Surrogate-model predictions

film of tetragonal WB(001) on hexagonal Dy(10-10) by ML-r²SCAN+rVV10 → W_sep 3.65 J/m²
Bi(0001)–TaN-ended Ta2N(10−11) interface by ML-r²SCAN+rVV10 (remark: this method has passed no lab check, and failed one on pairs that react) → W_sep 1.32 J/m²
film of chalcopyrite AgInTe2(110) on tetragonal MgF2(100) by ML-r²SCAN+rVV10 → W_sep 0.33 J/m²
film of cubic Laves phase HfMo2(100) on cubic Laves phase YPt2(100) by ML-r²SCAN+rVV10 → W_sep 5.11 J/m²
film of cubic ZrIr3(111) on tetragonal Ti5Si4(001) by ML-r²SCAN+rVV10 → W_sep 4.36 J/m²
film of rhombohedral B13C2(0001) on cubic YPd3(111) by ML-r²SCAN+rVV10 → W_sep 3.77 J/m²
film of AuCu3-type TmIn3(100) on orthorhombic VB(010) by ML-r²SCAN+rVV10 → W_sep 3.24 J/m²
film of TiSi2(010) (Fddd) on hexagonal CdS(0001)A by ML-r²SCAN+rVV10 (remark: this method failed a lab check: work of separation) → W_sep 1.3 J/m²
film of rhombohedral PdCoO2(01-15) on orthorhombic NiSi(011) by ML-r²SCAN+rVV10 → W_sep 3.35 J/m²
film of cubic ScPt3(111) on rhombohedral AgScO2(0001) by ML-r²SCAN+rVV10 (remark: this method failed a lab check: work of separation) → W_sep 2.72 J/m²
Pnma Sb2S3(100) on P-4m2 AlInP2(112) [zincblende (110)] by ML-r²SCAN+rVV10 → W_sep 0.43 J/m²
film of tetragonal Ba2ZnN2(101) on rhombohedral Ba2NF(0001) by ML-r²SCAN+rVV10 → W_sep 0.47 J/m²
film of cubic ZrMo2(100) on orthorhombic BaI2(100) by ML-r²SCAN+rVV10 (remark: this method failed a lab check: work of separation) → W_sep 1.02 J/m²
Pd(111) on V2C(110) (ζ-Fe2N structure) by ML-r²SCAN+rVV10 (remark: this method has passed no lab check, and failed one on pairs that react) → W_sep 4.48 J/m²
film of hexagonal Ta2AlC(0001) on α2-Ti3Al(10-10) by ML-r²SCAN+rVV10 → W_sep 4.74 J/m²
film of WC-type MoP(10-11) on CsCl-type NdCd(110) by ML-r²SCAN+rVV10 → W_sep 2.9 J/m²